{"compound": "NaNbO3/KTaO3 on Ba0.5Sr0.5TiO3(001)", "method": "an ML model of a dielectric-dependent hybrid + SOC", "remark": "this method failed a lab check", "conduction band offset Ec(KTaO₃) − Ec(NaNbO₃) [eV]": 0.4}
{"compound": "TiMoIr2", "space_group": "Fm-3m", "system": "(110) surface", "method": "ML-RPBE", "CO adsorption energy (RPBE) [eV]": -1.7}
{"compound": "Li4WO5", "space_group": "I4", "system": "(100) surface, from the bulk band edges", "method": "ML-hybrid DFT (HSE06)", "valence band maximum below the vacuum level [eV]": 6.9}
{"compound": "Mg₃ZrSe₄", "space_group": "P6₃/mmc, hexagonal", "method": "ML-DD-RSH-CAM with spin-orbit coupling", "predicted VBM–CBM gap [eV]": 0.8}
{"compound": "BaInSb₃", "space_group": "P2₁/m, monoclinic", "method": "ML-r2SCAN+rVV10", "bare plasma frequency ωpl [eV]": 1.5}
{"compound": "V(110)/SnO(001) (litharge type) stack", "method": "ML-r2SCAN+rVV10 with HSE06 band edges", "n-type Schottky barrier [eV]": -0.2}
{"compound": "largely disordered Sc₃W/Al₂O₃", "method": "ML-DFT (r2SCAN)", "remark": "a learned potential made the glass", "unrelaxed Wad [J/m^2]": 4.6}
{"compound": "Ba2LaCu2NbO8", "space_group": "I4/mcm", "method": "ML-hybrid DFT (HSE06)", "optical dielectric constant": 4.9}
{"compound": "La₃InNi₁₃B₃", "space_group": "P6/mmm, hexagonal", "method": "ML-DFT (r2SCAN)", "electrical resistivity at 300 K [micro-ohm cm]": 33}
{"compound": "Er₅Tl₃", "space_group": "I4/mcm, tetragonal", "method": "ML-DFT (r2SCAN)", "remark": "4f levels left out", "predicted VBM–CBM gap [eV]": 0.0}
{"compound": "Ba₄Ti₃S₁₀", "space_group": "Fmm2, orthorhombic", "system": "Ir_{S} defect, at the chemical potential limit most favorable to the defect", "method": "ML-r2SCAN with HSE06 band edges", "remark": "further charges may be stable", "midgap formation energy [eV]": 1.8}
{"compound": "Hf₄NbB₄", "space_group": "I4/m, tetragonal", "system": "Hf–Nb antisite pair, charge: 0", "method": "ML-DFT (r2SCAN)", "antisite pair formation energy (nearby sites) [eV]": 0.1}